These calculated values have been blurred a little, so none is exact.

The table lists the approximate r²SCAN activation energy of diffusion for migration of the Cr_Mo–V_Mo pair in molybdenum (Mo) as about 4.16 eV.
In the approximate r²SCAN description of migration of the Pt_Au–V_Au pair in gold (Au), the activation energy of diffusion is about 1.4 eV.
The activation energy of diffusion obtained with approximate r²SCAN for Zn migration by the vacancy mechanism in Mo (Im-3m, bcc, on Mo's site, paired with a vacancy of Mo) is 4.59 eV.
The table lists the approximate r²SCAN activation energy of diffusion for migration of the Ru_Ir–V_Ir pair in iridium (Ir) as 4.32 eV.
The activation energy of diffusion obtained with approximate r²SCAN for migration of the Re_Mo–V_Mo pair in molybdenum (Mo) is 4.4 eV.
Density functional theory with approximate r²SCAN puts the activation energy of diffusion for migration of the Al_Ni–V_Ni pair in nickel (Ni) at 3.05 eV.
Note on migration of the Zn_Nb–V_Nb pair in columbium (Nb): activation energy of diffusion with approximate r²SCAN is about 3.22 eV.
What does approximate r²SCAN give for the activation energy of diffusion of migration of the Ti_Pt–V_Pt pair in platinum (Pt) (remark: The lowest form has the vacancy as far from the guest as the definition allows, so they may repel, and be kept together only by the definition)? 2.20 eV.
Note on migration of the Mg_Ag–V_Ag pair in metallic silver (Ag): activation energy of diffusion with approximate r²SCAN is 1.76 eV.
With approximate r²SCAN, the activation energy of diffusion for Ag migration by the vacancy mechanism in Ir (Fm-3m, fcc, on Ir's site, paired with a vacancy of Ir) is 4.3 eV.
The table lists the approximate r²SCAN activation energy of diffusion for vacancy-mediated vanadium diffusion on the Ru sublattice in elemental ruthenium (Ru) as about 5.34 eV.
